To the reader: each result here is what a machine-learned model estimates the named functional would give, not a calculation or measurement. Some random noise has been added.

In this work, the pair binding energy (neutral charge states, negative if unbound) for a defect pair in orthorhombic Si2N2O with Sc occupying one N site next to a single Ge atom replacing N at the surrogate HSE06 level is 2.1 eV.
For the neutral complex binding energy of an interstitial Cr atom next to a single Cu atom replacing Ca in CaF2, surrogate HSE06 yields about 7.5 eV.
Note on rutile TiO2 containing F substituting for O and one Ag atom in place of a host Ti atom as nearest neighbours (remark: all defects neutral): pairwise binding energy with surrogate HSE06 is 3.61 eV.
The surrogate HSE06 data give the binding energy (energy released when two neutral defects form a neutral pair) for ZnO (P63mc) containing substitutional La on the Zn site and the Co-on-Zn substitution as nearest neighbours as 1.0 eV.
Based on surrogate HSE06, the binding energy for θ-Al2O3 with a single Ni interstitial sitting right next to substitutional Hf on the Al site (remark: all defects neutral) is estimated at about 0.8 eV.
The table lists the surrogate HSE06 neutral binding energy (referenced to the two isolated neutral defects, positive if pairing is favoured) for one Br atom in place of a host S atom and Ta substituting for Mo on neighbouring sites in bulk 2H-MoS2 as 1.8 eV.
At the surrogate HSE06 level, the defect-pair binding energy for a pair of adjacent defects in SiC (P63mc) comprising an extra C atom between lattice sites and one C atom in an interstitial position (remark: all defects neutral) is 2.7 eV.
The surrogate HSE06 functional places the association energy (energy released on pairing, with all species neutral) for the nearest-neighbour configuration of F at an interstitial site and a single Cd atom replacing Zr in ZrSiO4 (I41/amd) at about 1.5 eV.
Surrogate HSE06 puts the neutral-pair binding energy for Sc2O3 (Ia-3) with O at an interstitial site sitting right next to Ba occupying one Sc site at 0.87 eV.
